Crystal	Space group	Case	Theory	Remark	Result
PdY on amorphous SiO2	-	-	ML-r2SCAN	a learned potential made the glass; this method failed a lab check	Φm,eff 3.25 eV
BaLa2O4	P2/m	O migration by the interstitial mechanism, charge: 1, path: the easiest	ML-HSE06 on a learned potential's paths	-	migration barrier 0.93 eV
Ga₇BN₈	Cm	vanadium incorporated on the gallium sublattice	ML-r2SCAN with HSE06 band edges	further charges may be stable	(1+/0) CTL above the VBM 2.11 eV
FeB₄/Ge (100) metal-semiconductor junction	-	-	ML-r2SCAN with HSE06 band edges	this method failed a lab check	Schottky barrier to the conduction band 0.58 eV
zinc iron oxide (ZnFe₅O₉)	P2₁/c	-	ML-r2SCAN+U	-	E_form -1.60 eV/atom
Ba₃Fe₉Sn₄N₂F₂	P4̄	-	ML-r2SCAN+rVV10	-	bulk modulus K 73 GPa
Bi₂Te₃ (0001)/monoclinic Ga₂O₃ (100) stack	-	-	ML-r2SCAN+rVV10 with HSE06 band edges	-	barrier height for holes going from Bi₂Te₃ to Ga₂O₃ 2.51 eV
aluminum bismuth phosphide (Al₅BiP₄)	Pna2₁	(110)-oriented surface	ML-r2SCAN+rVV10	-	specific surface energy 0.87 J m⁻²
copper mercury tin sulfide (Cu₂HgSnS₄)	P1	(11̄0)-oriented surface	ML-r2SCAN+rVV10	-	specific surface energy 0.55 J m⁻²
Rb₅Er₄Si₄O₁₆F	I4̄	-	ML-r2SCAN	without LO-TO splitting	ω_max(Γ) 979 1/cm
a-Mg₂Tm₂O₅–ML WS₂ interface	-	-	ML-r2SCAN with hybrid band edges	a learned potential made the glass; this method failed a lab check; 4f levels left out	conduction-edge offset (Mg₂Tm₂O₅ minus WS₂) 2.85 eV
palladium gold phosphide (PdAuP₄)	C2/m	-	ML-r2SCAN	-	shear modulus μ 48.0 GPa
MnReSbO7	P-3	-	ML-r2SCAN+U and HSE06	-	εs 8.4
Sn2In2S5	C2/m	-	ML-r2SCAN	-	ε_inf 9.5
β-Al₁.₅In₀.₂₅Ga₀.₂₅O₃/β-Al₀.₂₅In₀.₂₅Ga₁.₅O₃ interface (substrate: β-Al₀.₂₅Ga₁.₇₅O₃(010))	-	-	an ML model of a dielectric-dependent hybrid + spin-orbit coupling	this method failed a lab check	barrier height for electrons going from β-Al₁.₅In₀.₂₅Ga₀.₂₅O₃ to β-Al₀.₂₅In₀.₂₅Ga₁.₅O₃ -0.99 eV
amorphous La20S80	-	-	ML-r2SCAN with HSE06's shift	a learned potential made the glass; this method failed a lab check	estimated Tauc gap energy ET 2.45 eV